compound; theory; remark; result
InP/In0.875Al0.125As on GaAs(001); ML-HSE06+SOC; this method failed a lab check; barrier height for holes going from InP to In0.875Al0.125As -0.53 eV
Si0.53125Ge0.46875/Hg0.25Zn0.375Mg0.375S on Si0.25Ge0.75(001); ML-HSE06+SOC; this method failed a lab check; barrier height for holes going from Si0.53125Ge0.46875 to Hg0.25Zn0.375Mg0.375S 1.62 eV
Hg0.375Cd0.625Se/InP on InP(001); ML-HSE06+SOC; this method failed a lab check; barrier height for holes going from Hg0.375Cd0.625Se to InP 0.07 eV
Cd0.75Mg0.25Te/Hg0.375Zn0.125Cd0.5Te heterostructure on Zn0.375Cd0.625Te(001); ML-HSE06+SOC; this method failed a lab check; barrier height for holes going from Cd0.75Mg0.25Te to Hg0.375Zn0.125Cd0.5Te -0.35 eV